1. NaHoBe2Zn4Se8 in P1: ML-GW (G0W0@r2SCAN) (remark: 4f levels left out) estimated band gap 3.46 eV